Properties predicted by machine learning for possibly hypothetical materials.

Crystal  Symmetry  Case  Method  Remark  Result
YSc₂Pd₉  P4/mmm, #123  -  ML-r²SCAN  -  ωp 4.18 eV
amorphous B₂O₃-Al₂O₃-SiO₂ (34.7 mol% SiO₂ and 23.1 mol% Al₂O₃, balance B₂O₃)  -  -  ML-r²SCAN  a learned potential made the glass  static dielectric constant 4.41
Sc₄SeS₅  C2/m, #12  H interstitial defect (Hᵢ)  ML-DD-RSH-CAM  further charges may be stable  (+1/0) CTL above the VBM 1.25 eV
Y₂CoNiSn₂Pb₂  Cmme, #67  -  ML-r²SCAN  -  bulk modulus K 76 GPa
thorium mononitride (100)/cubic cadmium sulfide (100) Schottky contact, fit 2  -  -  ML-r2SCAN+rVV10 with HSE06 band edges  this method failed a lab check  electron injection barrier -0.06 eV
In₅Ga₂Sn  P31m, #157  -  ML-r²SCAN  -  shear modulus μ 7.8 GPa
SrTa₂O₆  Pbam, #55  neutral Sr vacancy (V_Sr), μ_Sr at the Sr-rich limit  ML-r²SCAN  -  ΔEf 10.84 eV
C₁₂H₃₄Cl₆O₁₄Tb₂  P-1, #2  -  ML-r2SCAN+rVV10  -  bulk modulus K 20.2 GPa
Si24Mo4As21Se4S24  P21/m  -  ML-r²SCAN  -  isotopically pure average lattice thermal conductivity at 300 K (r2SCAN, BTE) 7.2 W/(m K)
nickel monoaluminide (110)/gallium antimonide (110) Schottky contact  -  -  ML-r2SCAN+rVV10 with HSE06 band edges  this method failed a lab check  electron injection barrier 0.30 eV
Cu₃SnAs₇  P2₁/m, #11  Sn vacancy (V_Sn)  ML-HSE  further charges may be stable  (0/−1) CTL above the VBM 0.11 eV
SrSi₂O₅(110) slab  C2/c, #15  from the bulk band edges  ML-r²SCAN  -  ionization potential (IP) 7.70 eV
calcium magnesium nitride (0001)/potassium antimonide (10-11) stack  -  -  ML-r2SCAN+rVV10  this method failed a lab check  interfacial work of separation 0.34 J m-2
CeTa2AlC2  P63/mmc  (10-10) surface  an ML model of the study of adsorption in HSE06 (starting from r2SCAN's structures)  -  ΔE_ads(CO) at the HSE06 level -1.97 eV
rhombohedral lanthanum aluminate (01-12)/xenon(111) interface  -  -  ML-r2SCAN+rVV10 with HSE06 band edges  -  valence band offset Ev(LaAlO₃) − Ev(Xe) 2.63 eV
HfAlMnNiB₂  P2₁/m, #11  -  ML-r2SCAN+rVV10  -  bulk modulus K 191 GPa